Rough figures, taken from calculations and perturbed at random

{"compound": "zinc-blende boron nitride", "system": "hydrogen–hydrogen defect pair (H_i–H_i)", "method": "approximate HSE06 hybrid DFT", "association energy (positive means attraction) for Fermi level at the valence band maximum [eV]": -0.75}
{"compound": "hafnon (hafnium silicate)", "system": "nitrogen–nitrogen defect pair (N_O–N_O)", "method": "approximate HSE06 hybrid DFT", "association energy (positive means attraction) for (N_O–N_O)^{2+} from N_O^{+} + N_O^{+} [eV]": 3.39}
{"compound": "alpha-quartz silica", "space_group": "P3221, trigonal", "system": "arsenic–nitrogen defect pair (As_Si–N_O)", "method": "approximate HSE06 hybrid DFT", "association energy (positive means attraction) for Fermi level in the middle of the gap [eV]": 2.7}
{"compound": "β-silicon carbide", "system": "aluminum–nitrogen defect pair (Al_Si–N_C)", "method": "approximate HSE06 hybrid DFT", "association energy (positive means attraction) for Fermi level at the conduction band minimum [eV]": 1.06}
{"compound": "zinc-blende GaAs", "space_group": "F-43m", "system": "Be on Ga's site next to a vacancy of As", "method": "approximate HSE06 hybrid DFT", "remark": "the host may rearrange around Be_Ga–v_As(-2); v_As can rearrange into a lower defect", "association energy (positive means attraction) for (Be_Ga–V_As)^{2-} from Be_Ga^{-} + V_As^{-} [eV]": -0.24}
{"compound": "monoclinic HfO2", "space_group": "P21/c", "system": "Al on Hf's site next to Mg on Hf's site", "method": "approximate HSE06 hybrid DFT", "remark": "the host may rearrange around Al_Hf–Mg_Hf(0)", "association energy (positive means attraction) for (Al_Hf–Mg_Hf)^{0} from Al_Hf^{0} + Mg_Hf^{0} [eV]": 1.37}
{"compound": "β-gallium oxide", "system": "carbon–hydrogen defect pair (C_O–H_i)", "method": "approximate HSE06 hybrid DFT", "remark": "C_O–H_i(+5) may not be converged; the host may rearrange around C_O–H_i(+5)", "association energy (positive means attraction) for (C_O–H_i)^{5+} from C_O^{4+} + H_i^{+} [eV]": -1.49}
{"compound": "cubic yttrium oxide", "system": "nitrogen–hydrogen defect pair (N_O–H_i)", "method": "approximate HSE06 hybrid DFT", "remark": "the host may rearrange around N_O–H_i(+5); N_O–H_i(+5) may not be converged", "association energy (positive means attraction) for (N_O–H_i)^{5+} from N_O^{4+} + H_i^{+} [eV]": -1.14}
{"compound": "sapphire (alumina)", "system": "silicon–hydrogen defect pair (Si_Al–H_i)", "method": "approximate HSE06 hybrid DFT", "association energy (positive means attraction) for (Si_Al–H_i)^{-} from Si_Al^{0} + H_i^{-} [eV]": 1.54}
{"compound": "antiferrodistortive strontium titanate", "system": "sodium–hydrogen defect pair (Na_Sr–H_i)", "method": "approximate HSE06 hybrid DFT", "remark": "sensitive to the host's soft mode; the perfect host can distort, which the reference lacks", "association energy (positive means attraction) for Fermi level at the conduction band minimum [eV]": 0.23}
{"compound": "monoclinic zirconia", "space_group": "P21/c, monoclinic", "system": "germanium–scandium defect pair (Ge_Zr–Sc_Zr)", "method": "approximate HSE06 hybrid DFT", "association energy (positive means attraction) for neutral defects [eV]": 0.46}
{"compound": "Si (silicon)", "system": "aluminum–fluorine defect pair (Al_Si–F_i)", "method": "approximate HSE06 hybrid DFT", "association energy (positive means attraction) for (Al_Si–F_i)^{0} from Al_Si^{-} + F_i^{+} [eV]": 1.58}
{"compound": "β-silicon nitride", "system": "germanium–titanium defect pair (Ge_Si–Ti_Si)", "method": "approximate HSE06 hybrid DFT", "association energy (positive means attraction) for (Ge_Si–Ti_Si)^{-} from Ge_Si^{0} + Ti_Si^{-} [eV]": -0.18}
{"compound": "ordered Hf0.5Zr0.5O2", "space_group": "Pc, monoclinic", "system": "carbon–lanthanum defect pair (C_O–La_Zr), alloy in an ordered configuration", "method": "approximate HSE06 hybrid DFT", "association energy (positive means attraction) for (C_O–La_Zr)^{0} from C_O^{+} + La_Zr^{-} [eV]": 0.9}
{"compound": "InGaZnO4 (IGZO)", "space_group": "P2/m, monoclinic", "system": "zinc–hydrogen defect pair (Zn_Ga–H_i), alloy in an ordered configuration", "method": "approximate HSE06 hybrid DFT", "association energy (positive means attraction) for neutral defects [eV]": 3.27}
{"compound": "2H-tungsten diselenide", "system": "molybdenum–oxygen defect pair (Mo_W–O_Se)", "method": "approximate HSE06 hybrid DFT", "association energy (positive means attraction) for Fermi level in the middle of the gap [eV]": -0.19}